| crystal | space group | functional | average electron effective mass [m_e] |
|---|---|---|---|
| K5Na(Se2O6)2Cl2 | P4/mnc | ML-r2SCAN | 1.7 |
| Ba4SeO7 | F-43m | ML-r2SCAN | 0.6 |
| Ba3YGaS6 | R-3c | ML-r2SCAN+rVV10 | 0.6 |
| C9H14Br4 | P-1 | ML-r2SCAN+rVV10 | 4 |
| Al15Ge16WO48 | P312 | ML-r2SCAN | 0.7 |
| Mn2Ag3F11 | C2/m | ML-r2SCAN+U | 3 |
| K2Li14Zr3O14 | Immm | ML-r2SCAN | 1.3 |
| K3Tl2In3Ru2W6O30 | C2/c | ML-r2SCAN | 9 |
| C4H7PtNO5 | P2_1/c | ML-r2SCAN+rVV10 | 5 |
| Ba6Sb2Br8O5 | Ibam | ML-r2SCAN | 1.4 |
| Li3SrCuTe3 | R3m | ML-r2SCAN+rVV10 | 0.5 |
| Ba3Sr9Cd4O16 | I-43m | ML-r2SCAN | 0.4 |
| Fe7O9F3 | R3 | ML-r2SCAN+U | 6 |
| Ca3MoO6 | P2_1/c | ML-r2SCAN | 1.3 |
| Fr2TcI6 | Fm-3m | ML-r2SCAN+rVV10 | 1.7 |
| Bi2CrVO6 | Cm | ML-r2SCAN+U | 0.9 |
| CuMg2NiO4 | I4/mcm | ML-r2SCAN+U | 1.7 |
| RbCeCuSe3 | Cmcm | ML-r2SCAN+rVV10 | 35 |
| TlCaSbCl6 | P2 | ML-r2SCAN+rVV10 | 1.4 |
| LiAuF5 | Cm | ML-r2SCAN | 5 |
| Ba2MgAs2 | Cmc2_1 | ML-r2SCAN+rVV10 | 0.4 |
| C5F6MnBa8 | F23 | ML-r2SCAN+rVV10 | 2.3 |
| BaCaHfO(PO4)2 | P21/c | ML-r2SCAN+U | 3 |
| CuIn5Se4S4 | P-42m | ML-r2SCAN+rVV10 | 0.16 |
| TlGaSi3O8 | P-1 | ML-r2SCAN | 1.1 |
| NaSbAs2H2O9 | P-1 | ML-r2SCAN | 0.5 |
| W3MoO2S6 | C2/m | ML-r2SCAN+rVV10 | 0.8 |
| Rb2CsScF6 | Fm-3m | ML-r2SCAN | 0.5 |
| Ac3YO6 | Ia-3 | ML-r2SCAN | 0.5 |
| Ge7H12Ag3P3O6Cr | P-1 | ML-r2SCAN+rVV10 | 1.4 |
| Li2YAcF8 | I-4m2 | ML-r2SCAN | 0.7 |
| Ba9Li3Np2Tl8O34 | P6_3/mmc | ML-r2SCAN | 8 |